Machine-learning estimates for known or invented materials (not calculations)

orthorhombic InTa4Te8 (space group Pbam), (110) surface
functional: ML-r²SCAN
adsorption energy of H by r2SCAN: -0.22 eV

P-421c Pd4Se(100) on R-3m Bi2GeTe4(0001)
functional: ML-r²SCAN+rVV10 with HSE06 band edges
remark: this method failed a lab check
electron barrier: -0.06 eV

monoclinic Zr4BTe4 (space group C2/m), (111) surface
functional: ML-r²SCAN
work function: 4.18 eV

rhombohedral RhAl31O48 (space group R3), O interstitial migration, ion charge: -2, path: the easiest
functional: ML-r²SCAN on a learned potential's paths
migration barrier: 1.02 eV

a-Al2O3–CoTa interface, interfacial oxygen 2 nm⁻²
functional: ML-r²SCAN
remark: a learned potential made the glass
unrelaxed work of separation: 2.62 J/m²

MoAs2 (space group C2/m), (001) surface
functional: ML-RPBE
adsorption energy of H by RPBE: -0.07 eV

Ca5Bi (space group C2/m), (111) surface
functional: ML-r²SCAN
adsorption energy of H by r2SCAN: -0.96 eV

Ti(11-20)/1L-HfSe2 contact
functional: ML-r²SCAN+rVV10 with HSE06 band edges
remark: this method failed a lab check
electron barrier: 0.40 eV

VS2/1L-WSe2 contact
functional: ML-r²SCAN+rVV10
unrelaxed work of separation: 0.35 J/m²

orthorhombic Sc2TmYO6 (space group Pmc2_1), (001) surface
functional: ML-r²SCAN
remark: 4f levels left out
ionization energy: 5.89 eV

tetragonal Ga2TeS4 (space group I4/m), paired Ga-on-Te and Te-on-Ga antisites, charge: 0
functional: ML-r²SCAN+rVV10
energy to exchange two nearby atoms: 2.77 eV

monoclinic Si3As2Se3 (space group P2/c), (100) surface
functional: ML-r²SCAN+rVV10
surface energy: 0.15 J/m2

CuAu(101) bonded to LaOCl(001)
functional: ML-r²SCAN+rVV10 with HSE06 band edges
electron barrier: 2.08 eV

Im-3m Mo(110) on R-3m NaInS2(10-14)
functional: ML-r²SCAN+rVV10 with HSE06 band edges
remark: this method failed a lab check
electron barrier: 0.12 eV

tetragonal CO3 (space group P4/nmm)
functional: ML-HSE
estimated band gap: 5.10 eV

ScZn on β-Ga2O3(001)
functional: ML-r²SCAN
interface energy: -3.82 J/m²

orthorhombic CdZn2TeS2 (space group Cmc2_1)
functional: ML-r²SCAN+rVV10
energy of formation: -0.76 eV/atom

amorphous SiO2/HfO2 with a mixed-oxide dipole layer (50% Ce, 50% Po)
functional: ML-r²SCAN
remark: a learned potential made the glass; this method failed a lab check; the HfO2 is largely crystalline
threshold shift: -0.709 V

triclinic Hf2MgGd4K2O12 (space group P-1), (001) surface
functional: ML-r²SCAN
surface energy: 0.47 J/m2

rhombohedral Sn2Zn2Mg2Y (space group R-3m)
functional: ML-r²SCAN
plasma frequency: 4.35 eV

NbCrN/Si(110) contact
functional: ML-r²SCAN with HSE06 band edges
remark: this method failed a lab check
electron barrier: 0.44 eV

Ag2Rh8Ni3 (space group Cm)
functional: ML-r²SCAN
plasma frequency: 3.78 eV

I4/mcm TlSe(211) on R-3m YOF(0001)
functional: ML-r²SCAN+rVV10
remark: this method failed a lab check
work of separation: 0.30 J/m²

tetragonal Fe2Lu5Sb (space group I4/mcm)
functional: ML-r²SCAN
estimated band gap: 0.00 eV